amorphous TiO2–Ta2O5 (86.4 mol% TiO2, 13.6 mol% Ta2O5)
functional: ML-r2SCAN+rVV10
remark: a learned potential made the glass
modulus of elasticity in tension: 113 GPa